Estimates, from a fitted model

For each compound: ML-estimated band gap [electronvolts]; ML-estimated energy of formation [eV/at.]; ML-estimated thermal conductivity κ [W/(m K)]; ML-estimated linear thermal expansion coefficient [10⁻⁶/K]; ML-estimated shear modulus [GPa]
Er2ZnS4, 2.8, -2.0, 2.9, 8.1, 30
InAg1.7Nb0.05Sb5.75Se11, 0.9, -0.27, 0.56, 18.0, 14
Li2P2PdO6, 3.2, -2.3, 3.8, 14.5, 24
K3Nd3P4Se16, 2.2, -1.1, 0.8, 20.0, 12
Sr2LuNb0.9Ta0.1O6 [Fm-3m], 4.0, -3.4, 2.6, 7.8, 80
Cd2TaN3, 1.9, -0.42, 5.0, 5.9, 45
Rb2.91K0.09Tb2DyTe6, 2.1, -1.6, 1.1, 18.3, 18
Ba2CaSeO6, 3.8, -2.5, 3.0, 11.8, 71
LiAl(SO4)2, 8.5, -2.1, 3.0, 16.7, 36
Cs2SrBr4, 6.3, -2.3, 0.72, 36.3, 7.0
Ge0.6Si0.4Se2 [Ibam], 2.1, -0.45, 2.1, 12.3, 12
Rb2Hg2.95Cd0.05Si2Se8, 2.2, -0.68, 0.37, 20.3, 11
SnIr2O6, 1.0, -1.2, 31, 4.6, 90
In0.04Sb1.96Te3, 0.31, -0.13, 1.1, 17.2, 18
BaCl0.2F1.8, 8.7, -4.1, 2.5, 24.0, 25
Cd0.75Be0.25Se, 2.3, -0.73, 2.5, 6.4, 21
Sn0.99TePt0.01, 0.21, -0.31, 3.6, 18.9, 22
Na0.95Ag0.05BiTe2, 0.35, -0.51, 0.62, 23.7, 16
Al1.97Fe0.03O3, 5.4, -3.4, 20, 6.3, 140
CuInSe0.48S1.52, 1.4, -0.59, 3.6, 8.8, 25
RbAlSe2, 3.5, -1.4, 1.2, 25.3, 9
K2La2Sb2Se9, 1.5, -1.2, 0.74, 20.8, 14
CaTi2(PO5)2 [P21/c], 3.3, -3.0, 2.7, 7.5, 58
Zn0.6Cd0.4O, 2.7, -1.6, 12, 4.6, 34
Lu(GaS2)3, 2.9, -1.3, 1.5, 9.5, 25
Cu2ZnSn0.67Si0.33S4, 1.8, -0.62, 2.5, 9.6, 31
KMnFeS3, 1.0, -1.0, 2.1, 20.4, 14
K3Nb2Ag3Se8, 1.9, -0.8, 0.69, 24.9, 9
Sr2BP2Cl, 2.2, -1.3, 2.1, 15.2, 20
Zn1.96Cd0.04PN3, 3.7, -0.62, 8, 6.1, 100
Mg6Ge2SeS9, 3.2, -1.3, 1.8, 10.2, 27
In2Se2.53Te0.47, 1.5, -0.60, 1.0, 9.1, 12